ML estimates for materials that may not exist:

Calculations on SrCa2CdF8 (space group Pmmm, #47) with ML-r2SCAN shifted to the HSE06 gap yield a direct absorption onset at α = 10 μm⁻¹ of 8.5 eV. With ML-r2SCAN+rVV10, we obtain for ClCaRhZn (space group R3m, #160) a bulk modulus of elasticity of 44 GPa. Calculations on YWSb3 (space group P63/mmc, #194) with ML-r²SCAN yield an optical dielectric constant (imaginary part, 633 nm) of 20. Calculations on Ta2Se3 (space group P21/m, #11) with ML-r²SCAN yield an intensity reflection coefficient at 550 nm of 34 %. With ML-r2SCAN+rVV10, we obtain for C7H7CaClO6 (space group C2/c, #15) a bandgap pressure coefficient αP of -41 meV/GPa. Calculations on MnPd4Al5 (space group P4/mmm, #123) with ML-r²SCAN yield a minimum unscreened ħω_p over polarizations of 4.9 eV. With ML-r²SCAN, we obtain for MgZnGe2P4 (space group I-4) a maximum energy harvesting figure of merit of 0.1 GPa. With ML-r2SCAN with HSE06 band edges, we obtain for H_i in MgAl2SiN4 (space group I-42m, #121) (Δμ at the growth limit of lowest defect ΔHf) (remark: further charges may be stable) a formation energy at the VBM for charge state +1 of -0.8 eV.